- amorphous Si92Sr8 oxide: ML-r2SCAN+rVV10 (remark: a learned potential made the glass) formation energy -3.0 eV/atom